crystal  space group  method  formation enthalpy [eV atom⁻¹]
CsTa(PO4)2  #147  ML-r²SCAN+rVV10  -2.73
Y2Sc2Te4AsSe2S  #156  ML-r2SCAN  -1.47
HfHg2F6  #150  ML-r2SCAN  -2.79
KZr2F8  #12  ML-r2SCAN  -3.82
CaPtGa2Al4  #123  ML-r2SCAN  -0.65
Sr3Al4GeSb6  #15  ML-r²SCAN+rVV10  -0.60
TaAl31  #8  ML-r2SCAN  0.04
Sc5Sn  #65  ML-r2SCAN  -0.27
ThGa12Sn3Pb3  #25  ML-r2SCAN  -0.02
ordered In2SnTe1.5S4.5  #62  ML-r²SCAN+rVV10  -0.51
GdOs2  Fd-3m  ML-r2SCAN  -0.21
Mn3Pd6Pb3Au7  #1  ML-r²SCAN+rVV10  -0.24